Estimates, from a fitted model

ML-estimated bulk modulus [GPa]:
YMn₀.₇₉Co₄.₂₁ = 128
Sc0.6Zr0.4F3.5 = 68
ZnN<sub>2</sub> = 80
Rb2CdI4 = 10.1
Ni<sub>7</sub>Si = 205
K3Mo3PH4Se15 = 15.8
Ca2Dy = 23.3
Ba2SrTl2(CuO4)2 = 108
NRu<sub>3</sub>Te<sub>4</sub> = 120
scheelite-type europium(II) molybdate = 86
SeI<sub>4</sub> = 9.8
NdMnAsO0.99F0.01 = 74
NH4FeBiO4·H2O = 40.8
Sn<sub>2</sub>O<sub>3</sub> (tin sesquioxide) = 32.7
Si2SnSb5 = 43.9
Al<sub>3</sub>V<sub>14</sub>O<sub>27</sub> = 218
Si<sub>0.91</sub>Sn<sub>0.09</sub>O = 57
Mo<sub>7</sub>B<sub>3</sub> (P6<sub>3</sub>mc, #186) = 309
Ca0.7Cu0.3SO4 = 48.6
Ba2Co12As7 = 118
CeCd<sub>2</sub> = 53
YHS = 92
BaCe0.3Si0.7N2 = 102
Ca<sub>9</sub>Fe<sub>3</sub>Au<sub>2</sub>N<sub>5</sub> = 75
LaAsMoSe<sub>6</sub> = 36.4
LaHO<sub>2</sub> = 78
BaYO3 = 113
As4PH4ClO6 = 20.9
Rb<sub>2</sub>SCl<sub>6</sub> = 16.0
Zn0.9Be0.1Te = 53
MnSb<sub>0.0968</sub>Sn<sub>0.8712</sub> = 70
AlRu<sub>3</sub> = 247